Estimated by a model fitted to DFT

Task: estimate the estimated r²SCAN+rVV10 result for NdRhO3(001)/silicon(100).
Answer: work per unit area to separate the interface into two free surfaces 2.8 J/m²

Task: estimate the estimated r²SCAN+rVV10 result for Ti6Ge5(010)/aluminum niobate (110) (remark: this method failed a lab check: work of separation).
Answer: work per unit area to separate the interface into two free surfaces 1.5 J/m²

Q: What does estimated r²SCAN+rVV10 give for Si3Ge(112) [diamond structure (110)]/calcium titanate (001)?
A: The work per unit area to separate the interface into two free surfaces is 1.8 J/m².

Q: What does estimated r²SCAN+rVV10 give for magnesium(10-10)/barium chloride (001) (remark: this method failed a lab check: work of separation)?
A: The work per unit area to separate the interface into two free surfaces is 0.3 J/m².

Q: What does estimated r²SCAN+rVV10 give for the zirconium monosilicide (210) (FeB structure)–barium(110) interface (remark: this method has passed no lab check, and failed one on pairs that react)?
A: The reversible work per unit area to separate the interface into two free surfaces is 1.5 J/m².

Q: What does estimated r²SCAN+rVV10 give for Pa-3 PdAs2(111) on F-43m CdSe(111)A (remark: this method failed a lab check: work of separation)?
A: The work per unit area to separate the interface into two free surfaces is 1.1 J/m².

Task: estimate the estimated r²SCAN+rVV10 result for Im-3m V(110) on Fm-3m MgSe(100) (remark: this method failed a lab check: work of separation).
Answer: work per unit area to separate the interface into two free surfaces 1.7 J/m²

Task: estimate the estimated r²SCAN+rVV10 result for Pm-3m LaPb3(100) on Pm-3m LaSn3(100).
Answer: work per unit area to separate the interface into two free surfaces 1.8 J/m²

Q: What does estimated r²SCAN+rVV10 give for copper dialuminide (211)/VIr3(100)?
A: The work per unit area to separate the interface into two free surfaces is 5.2 J/m².

Task: estimate the estimated r²SCAN+rVV10 result for platinum monogermanide (001)/mercuric fluoride (100) (remark: this method failed a lab check: work of separation).
Answer: work per unit area to separate the interface into two free surfaces 1.8 J/m²

Q: What does estimated r²SCAN+rVV10 give for titanium monoselenide (10-10)/magnesium antimonate (100) (remark: this method failed a lab check: work of separation)?
A: The work per unit area to separate the interface into two free surfaces is 2.2 J/m².

Task: estimate the estimated r²SCAN+rVV10 result for Fm-3m NaF(100) on I4/mcm TlInTe2(211).
Answer: work per unit area to separate the interface into two free surfaces 0.3 J/m²